Estimates for ideal, clean interfaces

Calculations on a film of Ti3AlC(100) on KN3(001) with estimated r2SCAN+rVV10 (remark: this method failed a lab check: work of separation) yield a work of separation of 1.67 J m⁻². With estimated r2SCAN+rVV10, we obtain for a film of Nb3B4(001) on PdSi(111) a work of separation of 3.81 J m⁻².